Machine-learning estimates, not calculations

monoclinic HfO2, Mg_Hf-O_i complex; ML-predicted HSE06; charge-conserving binding energy for Mg_Hf(-2) + O_i(0) → Mg_Hf–O_i(-2): 0.6 eV
3C-SiC (F-43m), Ru replacing a Si atom paired with Sn substituting for Si; ML-estimated HSE06; defect-pair binding energy for Ru_Si(0) + Sn_Si(0) → Ru_Si–Sn_Si(0): 0 eV
θ-Al2O3, Cd on Al's site next to N on O's site; ML-HSE06; Fermi-level-dependent binding energy at the conduction band's bottom: -0.8 eV